Task: estimate the ML-HSE06 hybrid DFT result for F_Se in MoSe2 (space group R3m, no. 160) (remark: further charges may be stable).
Answer: (+/0) level relative to the valence band maximum 0.67 eV

Task: estimate the ML-HSE06 hybrid DFT result for La on Hg's site in Cu2HgSnS4 (space group I-42m) (remark: further charges may be stable).
Answer: (+/0) level relative to the valence band maximum 0.68 eV

Task: estimate the ML-r2SCAN with HSE06 band edges result for W_Nb in Ba6SnNb4O18 (space group R-3m, no. 166) (remark: further charges may be stable).
Answer: (+/0) level relative to the valence band maximum 3.98 eV

Q: What does ML-HSE06 hybrid DFT give for Hf_Sc in SrSc2S4 (space group Pnma, no. 62) (remark: further charges may be stable)?
A: The (+/0) level relative to the valence band maximum is 2.29 eV.

Task: estimate the ML-HSE06 hybrid DFT result for Nb on Ti's site in Sc2TiO5 (space group Pnma) (remark: further charges may be stable).
Answer: (+/0) level relative to the valence band maximum 4.10 eV

Q: What does ML-HSE06 hybrid DFT give for W_Ca in monoclinic Sr2CaWO6 (remark: further charges may be stable)?
A: The (+/0) level relative to the valence band maximum is 4.34 eV.

Q: What does ML-r2SCAN with HSE06 band edges give for Ni on Nb's site in Nb2Ni3Se8 (space group Pbam) (remark: further charges may be stable)?
A: The (+/0) level relative to the valence band maximum is 0.35 eV.

Task: estimate the ML-r2SCAN with HSE06 band edges result for S_i in Y2S3 (space group C2/m, no. 12) (remark: further charges may be stable).
Answer: (+/0) level relative to the valence band maximum 0.45 eV

Q: What does ML-HSE06 hybrid DFT give for V_O in KGaTi3O8 (space group P2/m, no. 10) (remark: further charges may be stable)?
A: The (+/0) level relative to the valence band maximum is 3.95 eV.

Task: estimate the ML-HSE06 hybrid DFT result for F_Te in MgHg3Te4 (space group P-43m, no. 215) (remark: further charges may be stable).
Answer: (+/0) level relative to the valence band maximum 0.76 eV

Task: estimate the ML-DD-RSH-CAM result for interstitial Sb in Ga3Nb12SbO36 (space group Cm) (remark: further charges may be stable).
Answer: (+/0) level relative to the valence band maximum 3.67 eV

Task: estimate the ML-HSE06 hybrid DFT result for Zr_Sr in Ba5SrO6 (space group C2/m, no. 12) (remark: further charges may be stable).
Answer: (+/0) level relative to the valence band maximum 3.58 eV